Within ML-HSE, C8H12ClN3O (P-1) is found to have a predicted E<sub>g</sub>^dir of 4.03 eV. Fr1 K1 Pt1 S2 (P1) was studied in ML-HSE, where its predicted E<sub>g</sub>^dir equals 2.75 eV. Within ML-HSE, Ba2 Ge1 Mg2 N4 (Pnma) is found to have a predicted E<sub>g</sub>^dir of 2.80 eV. K3Y3(BO3)4 (P63mc) was studied in ML-HSE, where its predicted E<sub>g</sub>^dir equals 5.24 eV. Within ML-HSE, F1 O3 P1 Zn1 (Pca2<sub>1</sub>) is found to have a predicted E<sub>g</sub>^dir of 6.31 eV. Within ML-HSE, Li1 Ru1 Sc1 Te1 (F-43m) is found to have a predicted E<sub>g</sub>^dir of 1.27 eV. bismuth(III) telluride (C2/m) was studied in ML-HSE, where its predicted E<sub>g</sub>^dir equals 0.76 eV. Within ML-HSE, Cd3 Sn1 Te5 (P1) is found to have a predicted E<sub>g</sub>^dir of 1.27 eV. Within ML-r²SCAN, Cd2 O6 Sb1 Sc1 (R3) is found to have a predicted E<sub>g</sub>^dir of 2.68 eV. B54 F8 Li8 Pb7 Rb2 (P4mm) was studied in ML-HSE, where its predicted E<sub>g</sub>^dir equals 1.32 eV. Se1 Si1 Te1 (Pna2<sub>1</sub>) was studied in ML-HSE06+D3, where its predicted E<sub>g</sub>^dir equals 2.37 eV. Within ML-HSE, Cl9 Cs3 Na2 U1 (P-3m1) is found to have a predicted E<sub>g</sub>^dir of 3.21 eV. Cd1 Cs2 Ge1 Te4 (Fddd) was studied in ML-HSE, where its predicted E<sub>g</sub>^dir equals 1.62 eV. Within ML-r2SCAN+rVV10, Al1 Ba2 Rb1 Te5 (Cmc2<sub>1</sub>) is found to have a predicted E<sub>g</sub>^dir of 1.09 eV. Within ML-HSE, K12Ga5Sn7H41 (Pm) is found to have a predicted E<sub>g</sub>^dir of 3.37 eV. Within ML-HSE, RbAl3In3AsS10 (P-4) is found to have a predicted E<sub>g</sub>^dir of 2.77 eV. Within ML-r2SCAN+rVV10, KIrH2Cl8 (P-1) is found to have a predicted E<sub>g</sub>^dir of 0.38 eV. LaNpO5 (C2/c) was studied in ML-HSE, where its predicted E<sub>g</sub>^dir equals 3.07 eV. F2 I4 K2 Ti1 (C2/m) was studied in ML-HSE, where its predicted E<sub>g</sub>^dir equals 1.73 eV. NH4Mg3AlHf3O10(OH)2 (P21) was studied in ML-HSE, where its predicted E<sub>g</sub>^dir equals 6.10 eV. Cl6 Hg1 K2 Pd1 (I4/mmm) was studied in ML-HSE, where its predicted E<sub>g</sub>^dir equals 2.39 eV. Within ML-r2SCAN+rVV10, As1 Ba1 Rb1 (P4/nmm) is found to have a predicted E<sub>g</sub>^dir of 1.05 eV. Within ML-r²SCAN, Lu3O4Cl (C2) is found to have a predicted E<sub>g</sub>^dir of 4.58 eV. Within ML-HSE, C<sub>17</sub>H<sub>17</sub>PO<sub>2</sub>S (P2<sub>1</sub>) is found to have a predicted E<sub>g</sub>^dir of 4.22 eV. F20 Na2 W3 (P-3) was studied in ML-r2SCAN+U+rVV10, where its predicted E<sub>g</sub>^dir equals 5.16 eV. Within ML-HSE, H4 N4 O8 Pb4 (P-1) is found to have a predicted E<sub>g</sub>^dir of 3.71 eV. Within ML-HSE, Ca1 Si2 Te6 Zr1 (P6<sub>3</sub>mc) is found to have a predicted E<sub>g</sub>^dir of 1.38 eV. Within ML-r²SCAN, Al1 Cd3 H6 N1 O12 Si3 (P2<sub>1</sub>) is found to have a predicted E<sub>g</sub>^dir of 3.28 eV. As1 S6 Sc3 (Pbca) was studied in ML-r2SCAN+rVV10, where its predicted E<sub>g</sub>^dir equals 1.69 eV. Within ML-r2SCAN+U+rVV10, Cr3 Cs3 Ga2 O27 S6 (C2/m) is found to have a predicted E<sub>g</sub>^dir of 1.44 eV. Within ML-HSE, InScThBr6 (P-31c) is found to have a predicted E<sub>g</sub>^dir of 2.80 eV. O7 Pb3 Th2 (I4/mmm) was studied in ML-r2SCAN+rVV10, where its predicted E<sub>g</sub>^dir equals 2.32 eV.